Surrogate-model predictions

{"compound": "β-Si3N4", "space_group": "P63/m", "system": "Al on Si's site next to Zr on Si's site", "method": "ML-hybrid DFT (HSE06)", "remark": "shallow levels aren't counted", "transition level below conduction band (-1/-2) [eV]": 0.75}
{"compound": "o-hafnia", "space_group": "Pca21", "system": "complex formed by a Li interstitial defect and Te at the O position (Li_i–Te_O)", "method": "surrogate hybrid DFT (HSE06)", "binding energy (positive if they attract) (Te_O(0) + Li_i(+1) → Te_O–Li_i(+1)) [eV]": 0.31}
{"compound": "HZO", "space_group": "Pc", "system": "complex formed by a Na interstitial defect and Re at the Hf position (Na_i–Re_Hf), atomically ordered alloy", "method": "ML-estimated hybrid DFT (HSE06)", "remark": "shallow levels aren't counted", "transition level above valence band (+4/+3) [eV]": 2.31}
{"compound": "sapphire (aluminum oxide)", "system": "complex formed by a Li interstitial defect and Li at the Al position (Li_i–Li_Al)", "method": "ML-hybrid DFT (HSE06)", "binding energy (positive if they attract) (Li_Al(-2) + Li_i(+1) → Li_Al–Li_i(-1)) [eV]": 1.53}